Rough figures, taken from calculations and perturbed at random

HfSiO4 in I41/amd, C migration by the interstitial mechanism, zircon-type, charge +4; approximate r2SCAN; migration energy barrier along the [0 0 1] direction 2.06 eV